# Predictions of a model fitted to DFT (not first-principles results)

Crystal & Symmetry & Theory & Result \\
\hline
ordered Sc$_{0.125}$In$_{0.875}$N & Cm & ML-DFT (r2SCAN) & energy of formation -0.32 eV per atom \\
MgAg$_{6}$Te$_{4}$ & Pbcn & ML-r²SCAN+rVV10 & mean electron mass 0.123 electron masses \\
Zn$_{2}$Li$_{3}$Na$_{3}$F$_{10}$ & I4/mcm & ML-DFT (r2SCAN) & mean electron mass 0.63 electron masses \\
indium contact to gallium antimonide (001) & - & ML-DFT (r2SCAN) & interface energy 0.21 J/m² \\